Estimated by a model fitted to DFT

R-3c Ni3C(11-23) on Pm-3m TbHg(110)
functional: ML-predicted r²SCAN+rVV10
ideal work of separation: 3.39 J m⁻²

TaIr3(100)/rubidium auride (110)
functional: ML-predicted r²SCAN+rVV10
remark: this method failed a lab check: work of separation
ideal work of separation: 1.84 J m⁻²

cerium(001) bonded to Ta-terminated tungsten carbide-type tantalum nitride (10−11)
functional: ML-predicted r²SCAN+rVV10
remark: this method has passed no lab check, and failed one on pairs that react
ideal work of separation: 3.16 J m⁻²

tantalum phosphide (001)/potassium hexachloroplatinate (100)
functional: ML-predicted r²SCAN+rVV10
remark: this method failed a lab check: work of separation
ideal work of separation: 1.99 J m⁻²

orthorhombic barium titanate (100)/lanthanum oxyselenide (01-11)
functional: ML-predicted r²SCAN+rVV10
ideal work of separation: 1.49 J m⁻²

SmRh(110)/silver indium selenide (110)
functional: ML-predicted r²SCAN+rVV10
remark: this method failed a lab check: work of separation
ideal work of separation: 1.68 J m⁻²

aluminum diboride (10-11)/platinum digermanide (110)
functional: ML-predicted r²SCAN+rVV10
ideal work of separation: 1.91 J m⁻²

F-43m LiAlGe(110) on Fddd InOF(101)
functional: ML-predicted r²SCAN+rVV10
ideal work of separation: 2.03 J m⁻²

Pnma YCuS2(100) on I4/mmm K2MgH4(001)
functional: ML-predicted r²SCAN+rVV10
ideal work of separation: 0.35 J m⁻²

Pm-3m FeRh(100) on Pnnm CaCl2(110)
functional: ML-predicted r²SCAN+rVV10
remark: this method failed a lab check: work of separation
ideal work of separation: 0.68 J m⁻²

Pm-3m NiAl(110) on P63/mmc RhTe(10-10)
functional: ML-predicted r²SCAN+rVV10
ideal work of separation: 1.91 J m⁻²

vanadium(100)/titanium aluminide (110)
functional: ML-predicted r²SCAN+rVV10
ideal work of separation: 3.68 J m⁻²

tantalum diantimonide (20-1)/silver subfluoride (10-10)
functional: ML-predicted r²SCAN+rVV10
ideal work of separation: 1.08 J m⁻²

niobium disilicide (10-10)/lanthanum indate (001)
functional: ML-predicted r²SCAN+rVV10
remark: this method failed a lab check: work of separation
ideal work of separation: 2.37 J m⁻²

neodymium gallate (110)/tungsten disulfide (0001)
functional: ML-predicted r²SCAN+rVV10
ideal work of separation: 0.44 J m⁻²

strontium metaniobate (011)/tetragonal lead titanate (100)
functional: ML-predicted r²SCAN+rVV10
ideal work of separation: 1.27 J m⁻²